Machine-learned estimates follow: all values approximate what the named method would give, and none is a calculation or measurement. Some random noise has been added.

The ML-estimated r2SCAN value of the relaxed work of adhesion for the interface between tantalum(110) and tetragonal zirconia-type hafnium oxide (101) containing 3.0 sulfur atoms per square nanometre (remark: not checked against measurements) is 0.6 J m-2.
For a Br_Se-S_Se pair in ZnSe (zinc selenide), the E_bind (positive if bound) for neutral pair from neutral constituents expected from ML-estimated HSE06 is 0.2 eV.
For the segregation energy (negative when the best interface site is more stable than a site inside the semiconductor) for amorphous Al0.5Ca0.5O0.91N0.23 on Si3Ge(001) with sulfur at a site normally held by Si at the interface (remark: an idealized interface; a learned potential made the glass), the ML-estimated r2SCAN value is about -1.3 eV.
In the case of an interstitial copper atom at the Hf5Si3/SiGe(110) interface (remark: an idealized interface), the interfacial segregation energy from ML-estimated r2SCAN is about -1.28 eV.
For B on Ge's site next to interstitial Ag in zinc-blende SiGe (F-43m, an ordered alloy), the association energy for neutral defects (isolated defects minus complex) expected from ML-estimated HSE06 is 1.0 eV.
In ML-estimated HSE06, the interstitial-to-cluster binding energy associated with palladium at an interstitial site added to a vacancy with one Sn on neighbouring lattice sites in Si-I (remark: all defects neutral) is 3.1 eV.
The entry for bismuth at a site normally held by Si located at the silicon(110)/lanthanum boundary (remark: an idealized interface) records the ML-estimated r2SCAN bulk-to-interface transfer energy (dopant energy at the best interface site minus that in the semiconductor) as about -1.1 eV.
The ML-estimated r2SCAN data give the interface segregation energy (lowest-energy interface site minus semiconductor bulk site) for an interface between tin and silicon(110) containing an interstitial lithium atom (remark: an idealized interface) as about -0.2 eV.
If you need the work of separation for an interface holding 8.7 atoms/nm² of sulfur between molybdenum(110) and B-terminated titanium diboride (0001) (remark: not checked against measurements), ML-estimated r2SCAN gives 0.2 J m-2.
Modelling one arsenic atom in place of a host Si atom located at the silicon(001)/ZrW2 boundary (remark: an idealized interface) with ML-estimated r2SCAN, one finds that the interfacial dopant segregation energy is -0.4 eV.
[ML-estimated HSE06] The interstitial trapping energy for the defect in diamond cubic Si (Fd-3m) made by adding the Ti_i defect to the S4V complex (remark: all defects neutral) is about 1.29 eV.
For hafnium at an interstitial site attached to a vacancy with one Sb on neighbouring lattice sites in diamond-cubic Ge (Fd-3m, no. 227), the ML-estimated HSE06 sequential binding energy (energy with which the preformed neutral cluster holds one further neutral interstitial) is 2.9 eV.
